Approximate values from a learned model for known or invented materials (not simulated directly)

ML-r2SCAN+rVV10 run on amorphous C51H21Si28 at 2.379 g/cm³ (remark: a learned potential made the glass) finished: formation energy relative to the pure elements = 0.23 eV atom⁻¹
ML-r2SCAN+rVV10 run on amorphous Ti0.33Zr0.28In0.23Si0.16Ox (remark: a learned potential made the glass) finished: formation energy relative to the pure elements = -3.07 eV atom⁻¹
ML-r2SCAN+rVV10 run on amorphous Al82Hf18 oxynitride with 40% N (remark: a learned potential made the glass) finished: formation energy relative to the pure elements = -2.50 eV atom⁻¹
ML-r2SCAN+rVV10 run on amorphous tin gallium indium oxide (Sn0.47Ga0.32In0.21O1.735) (remark: a learned potential made the glass) finished: formation energy relative to the pure elements = -1.83 eV atom⁻¹
ML-r2SCAN+rVV10 run on amorphous Hf72Si25Zr3 oxynitride with 50% N (remark: a learned potential made the glass) finished: formation energy relative to the pure elements = -2.50 eV atom⁻¹
ML-r2SCAN+rVV10 run on amorphous Ga–Si–Te (23 at.% Ga, 12 at.% Si and 65 at.% Te) (remark: a learned potential made the glass) finished: formation energy relative to the pure elements = -0.15 eV atom⁻¹
ML-r2SCAN+rVV10 run on amorphous Ag–In–Ge–Te (18 at.% Ag, 14 at.% In, 10 at.% Ge and 58 at.% Te) (remark: a learned potential made the glass) finished: formation energy relative to the pure elements = -0.08 eV atom⁻¹
ML-r2SCAN+rVV10 run on amorphous Ge89Ba11 oxide (remark: a learned potential made the glass) finished: formation energy relative to the pure elements = -1.86 eV atom⁻¹
ML-r2SCAN+rVV10 run on amorphous Ge–As–Se (11 at.% Ge, 28 at.% As and 61 at.% Se) (remark: a learned potential made the glass) finished: formation energy relative to the pure elements = -0.09 eV atom⁻¹
ML-r2SCAN+rVV10 run on amorphous Fe57Al43 oxide (remark: a learned potential made the glass) finished: formation energy relative to the pure elements = -2.61 eV atom⁻¹
ML-r2SCAN+rVV10 run on amorphous Si-B-O-N (cation ratio Si:B = 65:35, N/(N+O) = 0.85) (remark: a learned potential made the glass) finished: formation energy relative to the pure elements = -1.25 eV atom⁻¹
ML-r2SCAN+rVV10 run on amorphous Co77B23 oxide (remark: a learned potential made the glass) finished: formation energy relative to the pure elements = -1.79 eV atom⁻¹